Machine-learning estimates, not calculations

Within surrogate HSE06, one Sb atom in place of a host Y atom as a nearest neighbour of an extra Cu atom between lattice sites in bixbyite Y2O3 is found to have a binding energy associated with Sb_Y(+2) + Cu_i(+1) → Sb_Y–Cu_i(+3) of -0.08 eV.
A B_La substitution next to a V_La vacancy in A-La2O3 was studied in surrogate HSE06, where its binding energy (positive if they attract) (B_La(0) + v_La(-3) → B_La–v_La(-3)) equals 0.37 eV.
Zn on the Ge sublattice and the Sn-on-Ge substitution on neighbouring sites in diamond-cubic Ge was studied in estimated HSE06, where its charge-conserving binding energy for Sn_Ge(0) + Zn_Ge(-2) + h⁺ → Sn_Ge–Zn_Ge(-1) equals 0.1 eV.
Within surrogate HSE06, one N atom in place of a host P atom and La occupying one Ga site side by side in zinc-blende GaP [F-43m] is found to have a neutral binding energy of 0.68 eV.
Within ML-predicted HSE06, a nearest-neighbor pair of a Ni interstitial and substitutional N on the As sublattice in zinc-blende GaAs is found to have a pair binding energy (N_As(0) + Ni_i(+1) → N_As–Ni_i(+1)) of 0.14 eV.
Within surrogate HSE06, one Fe atom in an interstitial position as a nearest neighbour of the O-on-Si substitution in diamond cubic Si [Fd-3m] is found to have a binding energy (positive if they attract) (O_Si(0) + Fe_i(0) → O_Si–Fe_i(0)) of 1.6 eV.
Within surrogate HSE06, a Mg_B substitution paired with interstitial K in zinc-blende BAs is found to have a binding energy (positive if they attract) (between neutral defects) of 2.62 eV.
Within ML-estimated HSE06, the nearest-neighbour configuration of the Fe_i defect and an interstitial N atom in rutile GeO2 is found to have a binding energy (positive if they attract) (Fe_i(+2) + N_i(0) → Fe_i–N_i(+2)) of 1.3 eV.
Within surrogate HSE06, the first-neighbour pair formed by Re at a site normally held by Ti and an interstitial F atom in anatase (TiO2) is found to have a fixed-charge binding energy (q = +4) of -0.34 eV.
A nearest-neighbor pair of an O vacancy and Re substituting for Al in alpha-Al2O3 [R-3c] was studied in ML-predicted HSE06, where its defect-pair binding energy for Re_Al(-2) + v_O(-2) → Re_Al–v_O(-4) equals 2.33 eV.
Within ML-HSE06, Ti substituting for In immediately neighbouring an extra Cl atom between lattice sites in zinc-blende InP is found to have a binding energy (positive if they attract) (between neutral defects) of 0.99 eV.
Within ML-estimated HSE06, the 1NN complex of the I-on-O substitution with a single O interstitial in HfZrO4 [Pc] (an ordered alloy) is found to have a fixed-charge binding energy (q = +7) of 0.34 eV.
The 1NN complex of one Mn atom in an interstitial position with an extra Li atom between lattice sites in 4H-SiC [P63mc] was studied in ML-estimated HSE06, where its energy lowering upon pairing, Li_i(-1) + Mn_i(0) → Li_i–Mn_i(-1) equals 1.21 eV.
A nearest-neighbor pair of a N interstitial and a C interstitial in wurtzite AlN was studied in estimated HSE06, where its Fermi-level-dependent binding energy at mid-gap equals 2.88 eV.
N on C's site next to interstitial K in diamond was studied in ML-estimated HSE06, where its charge-conserving binding energy for N_C(0) + K_i(+1) → N_C–K_i(+1) equals 0.83 eV.
Within ML-predicted HSE06, the Mg_Ga-W_Ga complex in β-Ga2O3 [C2/m] is found to have a charge-conserving binding energy for Mg_Ga(-1) + W_Ga(0) → Mg_Ga–W_Ga(-1) of 0.03 eV.
A complex of S in place of one O atom and a Na interstitial in monoclinic HfO2 [P21/c] was studied in estimated HSE06, where its binding energy for all-neutral constituents equals 0.34 eV.
Within ML-predicted HSE06, the Li-on-W substitution and interstitial Li on neighbouring sites in 2H-WS2 [P63/mmc] is found to have an energy released by the reaction Li_W(-3) + Li_i(+1) → Li_W–Li_i(-2) of 1.9 eV.
Within surrogate HSE06, the Mo vacancy next to a Be interstitial in 2H-MoS2 is found to have a binding energy for v_Mo(-2) + Be_i(0) → v_Mo–Be_i(-2) of 2.98 eV.
Within surrogate HSE06, a complex of Re replacing a B atom and Zn substituting for B in bulk hexagonal BN is found to have a complex binding energy, Re_B(+2) + Zn_B(-1) → Re_B–Zn_B(+1) of 2.28 eV.
Within ML-HSE06, C on O's site next to Fe on Si's site in quartz (SiO2) [P3221] is found to have an association energy for C_O(+2) + Fe_Si(+1) → C_O–Fe_Si(+3) of 2.83 eV.
The Ba_Ga-Ti_Ga complex in wurtzite GaN was studied in ML-estimated HSE06, where its binding energy of the +1 complex equals 0.49 eV.
Within ML-HSE06, the K_Sc-Ti_Sc complex in cubic Sc2O3 [Ia-3] is found to have a binding energy (positive if they attract) (K_Sc(-2) + Ti_Sc(0) → K_Sc–Ti_Sc(-2)) of 0.33 eV.
Within surrogate HSE06, Y on Zn's site next to interstitial H in wurtzite ZnO is found to have a neutral binding energy of -0.24 eV.
Ge on Zn's site next to a vacancy of O in InGaZnO4 [P2/m] (an ordered alloy) was studied in ML-estimated HSE06, where its binding energy in the neutral charge state equals 0.29 eV.
The C_O-Mn_Hf pair in hafnon, HfSiO4 was studied in ML-HSE06, where its fixed-charge binding energy (q = -3) equals -0.03 eV.
Ge substituting for In next to a Li interstitial in CuAu-I ordered InGaAs2 (an ordered alloy) was studied in ML-predicted HSE06, where its equilibrium binding energy at the valence band's top equals -0.37 eV.
Within ML-HSE06, the 1NN complex of substitutional Ge on the Zr site with the Si-on-Zr substitution in m-ZrO2 is found to have a binding energy, neutral complex from neutral partners of 0.61 eV.
A complex of one Nb atom in place of a host Cd atom and Ga at a site normally held by Cd at nearest-neighbour separation in zinc-blende CdTe [F-43m] was studied in ML-estimated HSE06, where its pair binding energy at total charge +2 equals -0.19 eV.
Within ML-estimated HSE06, the 1NN complex of the Lu_La substitutional defect with Ca at a site normally held by La in rhombohedral LaAlO3 is found to have a binding energy (positive if they attract) (Fermi level at mid-gap) of 0 eV.
The Ag_Ge-V_Si complex in SiGe, ordered as zinc blende (the real alloy is random) was studied in ML-HSE06, where its association energy for Ag_Ge(-1) + v_Si(-1) → Ag_Ge–v_Si(-2) equals 1.65 eV.
Within surrogate HSE06, Mn on Ce's site next to interstitial H in ceria (CeO2) [Fm-3m] is found to have a neutral binding energy of 2.27 eV.